Rough figures, taken from calculations and perturbed at random

Formula & Case & Method & Binding energy (positive = bound) for Fe$_{\mathrm{Ga}}$ (q = 0) + Sc$_{\mathrm{Ga}}$ (q = 0) -> (Fe$_{\mathrm{Ga}}$-Sc$_{\mathrm{Ga}}$) (q = 0) [eV] \\
\hline
gallium nitride & (Sc$_{\mathrm{Ga}}$ + Fe$_{\mathrm{Ga}}$) complex & approximate DFT-HSE06 & 0.45 \\